Surrogate-model predictions

zinc-blende ZnSe (space group F-43m, cubic), Na interstitial next to a Lu-for-Zn substitution
functional: estimated hybrid DFT (HSE06)
E_bind for (Lu_Zn-Na_i)[2+] formed from Lu_Zn[+] + Na_i[+] (> 0 is attractive): -0.31 eV